Estimates for ideal, clean interfaces

At the estimated r2SCAN+rVV10 level, hexagonal NbN(101̄0) on cubic CrN(100) (remark: this method failed a lab check: work of separation) shows a work of separation per unit area of 3.67 J m⁻².

According to estimated r2SCAN+rVV10, tetragonal Ta₂Si(112) on rhombohedral YOF(0001) (remark: this method failed a lab check: work of separation) has a work of separation per unit area of 0.8 J m⁻².

At the estimated r2SCAN+rVV10 level, Pnma NiGe(001) on P42/mmc PtS(101) (remark: this method failed a lab check: work of separation) shows a work of separation per unit area of 1.84 J m⁻².

According to estimated r2SCAN+rVV10, the Pt₃Sn(111)/C40-structured NbSi₂(0001) interface (remark: this method has passed no lab check, and failed one on pairs that react) has an interface separation energy of 3.78 J m⁻².

At the estimated r2SCAN+rVV10 level, FeB-type TiB(001) on orthorhombic Sr₃As₄(110) (remark: this method failed a lab check: work of separation) shows a work of separation per unit area of 2.61 J m⁻².

At the estimated r2SCAN+rVV10 level, hexagonal Mg(0001) on cubic RuSi(100) (remark: this method failed a lab check: work of separation) shows a work of separation per unit area of 2.47 J m⁻².

According to estimated r2SCAN+rVV10, Pm-3m RuAl(100) on Fm-3m Cu(100) has a work of separation per unit area of 3.85 J m⁻².

At the estimated r2SCAN+rVV10 level, P-6m2 MoP(10-10) on Fd-3m Lu2Ti2O7(100) (remark: this method failed a lab check: work of separation) shows a work of separation per unit area of 1.1 J m⁻².